Crystal, Symmetry, Theory, Interband part of Im ε(ω) at a photon energy of 0.75 eV
Pt2Ni6Zn3Mn9, "P4/mmm, #123", ML-r²SCAN, 33.2
VAl3Sr4, "Cmm2, #35", ML-r²SCAN, 26.1
GdRuSb2, P4/nmm, ML-r²SCAN, 39.8
Sn4AsTe2S, "P2/m, #10", ML-r2SCAN+rVV10, 8.4
Zr3TiC2Sb2, P3m1, ML-r²SCAN, 35.5
Zn2Y9Sr, "I41/amd, #141", ML-r²SCAN, 47.1
Al9Nb3Ti4, "P4/mmm, #123", ML-r²SCAN, 53
AuRhBiAg, "P3, #143", ML-r²SCAN, 46.7
Ni2Sc4CaGe, "R-3m, #166", ML-r²SCAN, 42.1
Sr3Pt2Si2, Immm, ML-r²SCAN, 24.2
Zr5Sc2Ga3Sb5Pd10, "P3m1, #156", ML-r²SCAN, 19.4
Mg14AgHf, "Amm2, #38", ML-r²SCAN, 107